Machine-learning estimates, not calculations

Calculations on Ti(0001) (P6₃/mmc)/CoSn₂(110) (I4/mcm) with surrogate r2SCAN+rVV10 yield an ideal work of separation (W_sep) of 3.4 J/m2.
Calculations on ScF₃(110) (Pm3̄m)/Bi₂In₄S₉(001) (P2₁/m) with surrogate r2SCAN+rVV10 yield an ideal work of separation (W_sep) of 0.9 J/m2.
With surrogate r2SCAN+rVV10, we obtain for CoGa(110) (Pm3̄m)/Y₂S₃(101̄) (P2₁/m) (remark: this method failed a lab check: work of separation) an ideal work of separation (W_sep) of 0.9 J/m2.
Calculations on BeAl₂O₄(101) covered by Fe(110) with surrogate r2SCAN+rVV10 (remark: this method failed a lab check: a work of adhesion's change between two substrates) yield a separation work of 1.5 J/m2.
With surrogate r2SCAN+rVV10, we obtain for LaGa₂(0001) (P6/mmm)/La₄Ti₃O₁₂(0001) (R3̄) (remark: this method failed a lab check: work of separation) an ideal work of separation (W_sep) of 1.3 J/m2.
With surrogate r2SCAN+rVV10, we obtain for Ca₂Si(011) (Pnma)/NdAlO₃(101̄4) (R3̄c) an ideal work of separation (W_sep) of 1.3 J/m2.
With surrogate r2SCAN+rVV10, we obtain for Pt(001) on WB(110) (α-MoB structure) (remark: this method has passed no lab check, and failed one on pairs that react) a separation work of 4.4 J/m2.
Calculations on Ni₃Sn₄(001) (C2/m)/UO₃(100) (Pm3̄m) with surrogate r2SCAN+rVV10 (remark: this method failed a lab check: work of separation) yield an ideal work of separation (W_sep) of 0.9 J/m2.